# Neural-network predictions for materials that may not exist (not calculations)

ML-r2SCAN+rVV10 predicts that Au(001) on Zr-ended Zr2SnC(0001) (211 MAX structure) (remark: this method failed a lab check) has an interfacial work of separation of 4.33 J/m^2.
ML-DFT-r2SCAN gives the (101) surface of SmRhBi (Pnma) a vacuum work function of 3.28 eV.
ML-r2SCAN with HSE06 band edges predicts that the ErH₂–CdTe(110) interface (remark: this method failed a lab check; 4f levels left out) has an n-SBH of -0.11 eV.
ML-DFT-r2SCAN gives the (111) surface plane of Rb₂NiSe₃ (rubidium nickel selenide) (P2₁/m) (from the bulk band edges) an ionisation energy of 3.88 eV.